Sr<sub>6</sub>ZrPbS<sub>8</sub>O [P1] by ML-DFT-r2SCAN -> ε<sub>elec</sub> from r2SCAN 5.41
MgMn<sub>4</sub>O<sub>5</sub> [C2/m] by ML-DFT-r2SCAN -> ε<sub>elec</sub> from r2SCAN 4.51
BeAl<sub>2</sub>TiO<sub>6</sub> [Pnma] by ML-DFT-HSE06 -> high-frequency dielectric constant 3.80
Mg4InPSe4 [P3m1, #156] by ML-DFT-r2SCAN -> ε<sub>elec</sub> from r2SCAN 5.14
CaZn<sub>2</sub>WO<sub>6</sub> [R3] by ML-DFT-r2SCAN -> ε<sub>elec</sub> from r2SCAN 4.57
Hf2ZrO6 [Pca21] by ML-DFT-r2SCAN -> ε<sub>elec</sub> from r2SCAN 4.80
Na5LuW4O16 [I41/a] by ML-DFT-HSE06 -> high-frequency dielectric constant 2.93
C<sub>4</sub>H<sub>10</sub>N<sub>4</sub>O<sub>2</sub> [P-1] by ML-DFT-r2SCAN -> ε<sub>elec</sub> from r2SCAN 2.61
Ni<sub>2</sub>InSbO<sub>6</sub> [P2<sub>1</sub>/c] by ML-DFT-HSE06 -> high-frequency dielectric constant 4.29
RaSrZn4O6 [P21] by ML-DFT-r2SCAN -> ε<sub>elec</sub> from r2SCAN 4.00
Pb2TiSbO6 [P4mm] by ML-HSE06, on the structure from r²SCAN+U -> optical dielectric constant ε<sub>∞</sub> calculated with HSE06 5.51
MgLa<sub>2</sub>S<sub>4</sub> [R-3m] by ML-DFT-HSE06 -> high-frequency dielectric constant 5.74
CsSbSe<sub>2</sub> [P2<sub>1</sub>/c] by ML-DFT-r2SCAN -> ε<sub>elec</sub> from r2SCAN 6.27
ordered Sn<sub>2</sub>SiTe<sub>0.5</sub>Se<sub>0.5</sub>S<sub>3</sub> [P1] by ML-r²SCAN and r²SCAN+rVV10 -> high-frequency dielectric constant 8.3
MgIn2TiO6 [R3] by ML-DFT-HSE06 -> high-frequency dielectric constant 4.22
Ca<sub>3</sub>Ti<sub>2</sub>O<sub>7</sub> [Pm] by ML-PBEsol+U -> high-frequency dielectric constant 5.29